According to ML-r2SCAN+rVV10 with HSE06 band edges, Im-3m Nb(100) on P42/mnm GeO2(100) (remark: this method failed a lab check) has an n-SBH of -0.09 eV.
According to ML-r2SCAN+rVV10 with HSE06 band edges, P63/mmc NiSb(10-10) on F-43m GaP(110) (remark: this method failed a lab check) has an n-SBH of 1.33 eV.
According to ML-r2SCAN+rVV10 with HSE06 band edges, the ZrTe3(10-1)/KTaO3(100) contact (remark: this method failed a lab check) has an n-SBH of 0.68 eV.
According to ML-r2SCAN+rVV10 with HSE06 band edges, the Mo2N(101)/Sr2Si(010) contact (remark: this method failed a lab check) has an n-SBH of 0.35 eV.
According to ML-r2SCAN+rVV10 with HSE06 band edges, I4/mcm Cr5B3(112) on I-42d CuInS2(103) (remark: this method failed a lab check) has an n-SBH of 0.29 eV.
According to ML-r2SCAN+rVV10 with HSE06 band edges, the Nb2B3(010)/AlGaN2(010) [wurtzite (10-10)] contact (remark: this method failed a lab check) has an n-SBH of 1.87 eV.
At the ML-r2SCAN+rVV10 with HSE06 band edges level, P-3m1 Ti2O(01-11) on R-3m RbTbSe2(0001) (remark: this method failed a lab check; 4f levels left out) shows an n-SBH of 2.44 eV.
According to ML-r2SCAN+rVV10 with HSE06 band edges, the LiPb(01-12)/Bi2Te2S(0001) contact (remark: this method failed a lab check) has an n-SBH of -0.88 eV.
At the ML-r2SCAN+rVV10 with HSE06 band edges level, the ZrC(100)/KBr(100) contact (remark: this method failed a lab check) shows an n-SBH of 2.22 eV.
According to ML-r2SCAN+rVV10 with HSE06 band edges, the Pd(110)/AlTaO4(010) contact (remark: this method failed a lab check) has an n-SBH of 1.89 eV.
According to ML-r2SCAN+rVV10 with HSE06 band edges, the Pd(100)/CuAlSe2(103) contact (remark: this method failed a lab check) has an n-SBH of 1.39 eV.
According to ML-r2SCAN+rVV10 with HSE06 band edges, Pm-3m ZrRu(110) on C2/m As2Te3(100) (remark: this method failed a lab check) has an n-SBH of 0.23 eV.
According to ML-r2SCAN+rVV10 with HSE06 band edges, the NiB(110)/KDyS2(10-14) contact (remark: this method failed a lab check; 4f levels left out) has an n-SBH of 1.15 eV.
At the ML-r2SCAN+rVV10 with HSE06 band edges level, Fm-3m Pt(110) on P6322 BaAl2O4(0001) (remark: this method failed a lab check) shows an n-SBH of 2.65 eV.
According to ML-r2SCAN+rVV10 with HSE06 band edges, Pm-3m HoRh(110) on P63/mmc Al5C3N(0001) (remark: this method failed a lab check; 4f levels left out) has an n-SBH of 0.56 eV.
According to ML-r2SCAN+rVV10 with HSE06 band edges, P63/mmc Ru(0001) on P3221 SiO2(10-10) (remark: this method failed a lab check) has an n-SBH of 3.79 eV.
According to ML-r2SCAN+rVV10 with HSE06 band edges, R-3m Bi(01-12) on P42/mnm MgF2(100) (remark: this method failed a lab check) has an n-SBH of 2.24 eV.
At the ML-r2SCAN+rVV10 with HSE06 band edges level, the TiB(101)/NaBr(100) contact, lattice match 2 (remark: this method failed a lab check) shows an n-SBH of 0.67 eV.
At the ML-r2SCAN+rVV10 with HSE06 band edges level, the Ir(100)/ZnGa2Te4(100) contact (remark: this method failed a lab check) shows an n-SBH of 1.38 eV.
According to ML-r2SCAN+rVV10 with HSE06 band edges, the Ir2Si(010)/ThNiSn(100) contact (remark: this method failed a lab check) has an n-SBH of 0.01 eV.
According to ML-r2SCAN+rVV10 with HSE06 band edges, the TmMg(110)/rhombohedral InSe(0001) contact (remark: this method failed a lab check; 4f levels left out) has an n-SBH of 0.73 eV.
According to ML-r2SCAN+rVV10 with HSE06 band edges, the cubic TaN(100)/Ba2ZrS4(001) contact (remark: this method failed a lab check) has an n-SBH of -0.69 eV.
At the ML-r2SCAN+rVV10 with HSE06 band edges level, the Ti3AlC(111)/Ag2SiO3(001) contact (remark: this method failed a lab check) shows an n-SBH of 0.32 eV.
At the ML-r2SCAN+rVV10 with HSE06 band edges level, the Ta2Ni(101)/GdNbO4(110) contact (remark: this method failed a lab check; 4f levels left out) shows an n-SBH of 0.93 eV.
According to ML-r2SCAN+rVV10 with HSE06 band edges, the NbAs2(10-1)/Te(10-10) contact, lattice match 2 (remark: this method failed a lab check) has an n-SBH of 0.42 eV.
According to ML-r2SCAN+rVV10 with HSE06 band edges, the WC(10-10)/AgInTe2(110) contact (remark: this method failed a lab check) has an n-SBH of -0.06 eV.
According to ML-r2SCAN+rVV10 with HSE06 band edges, Pm-3m TiRu(100) on R-3m YOF(0001) (remark: this method failed a lab check) has an n-SBH of 1.94 eV.
According to ML-r2SCAN+rVV10 with HSE06 band edges, the Nb2C(100)/InGaZnO4(11-20) contact (remark: this method failed a lab check) has an n-SBH of -0.05 eV.
At the ML-r2SCAN+rVV10 with HSE06 band edges level, P6/mmm TaB2(0001) on R-3m BaGeF6(10-10) (remark: this method failed a lab check) shows an n-SBH of 1.71 eV.
According to ML-r2SCAN+rVV10 with HSE06 band edges, Pm-3n V3Sn(110) on P42/mnm TiO2(100) (remark: this method failed a lab check) has an n-SBH of 0.47 eV.
At the ML-r2SCAN+rVV10 with HSE06 band edges level, the Ti(10-10)/MgB4(101) contact (remark: this method failed a lab check) shows an n-SBH of 0.66 eV.
According to ML-r2SCAN+rVV10 with HSE06 band edges, the Co2MnSi(110)/NdCuS2(001) contact (remark: this method failed a lab check; 4f levels left out) has an n-SBH of 0.87 eV.